S2MnO4 in #91
functional: ML-r²SCAN+U+rVV10
estimated energy gap: 3.34 eV

P63/mmc Ti2GaN(0001) on P6/mmm YCu5(0001)
functional: ML-r²SCAN+rVV10
remark: this method failed a lab check
W_sep: 4.29 J/m²

TbHg(100)/yttrium pyrogermanate (001) interface
functional: ML-r²SCAN+rVV10 with HSE06 band edges
remark: this method failed a lab check; 4f levels left out
barrier height Φ_Bn: 0.62 eV

barium stannate (100) with a rhombohedral alumina(01-12) overlayer
functional: ML-r²SCAN+rVV10 with HSE06 band edges
valence band offset (Al2O3 relative to BaSnO3): -0.24 eV

GaGeTe2 in P21/c, (110) surface
functional: ML-r²SCAN+rVV10
valence band maximum below the vacuum level: 4.94 eV

Cs2Cd3S4(101) slab in #72
functional: ML-r2SCAN
surface energy γ: 0.34 J/m²

lead titanate/calcium zirconate, (001) orientation, at the in-plane lattice constant of KNbO3
functional: an ML model of a dielectric-dependent hybrid + spin-orbit coupling
remark: this method failed a lab check
valence band offset (PbTiO3 relative to CaZrO3): 1.52 eV

Cs2BiAsO6 in #19, oxygen interstitial
functional: an ML model of the study of a defect (r²SCAN, against HSE06's band edges)
remark: further charges may be stable
ΔE_f of the defect at midgap under optimal growth conditions for its formation: 1.70 eV

ordered In0.25Ga0.75N in #26, neutral vacancy on the nitrogen sublattice, N-rich conditions
functional: ML-r2SCAN
E_f: 2.23 eV

CrTaO5 in Pbcm
functional: ML-r²SCAN+U+rVV10
formation energy per atom: -2.40 eV atom⁻¹

SrMg8N6 in #1
functional: ML-r2SCAN
formation energy per atom: -0.81 eV atom⁻¹

chromium trioxide (CrO3) in #62
functional: ML-r²SCAN+D4
isotope-pure κ_ph at T = 300 K, averaged over directions (BTE, r2SCAN): 3.8 W/mK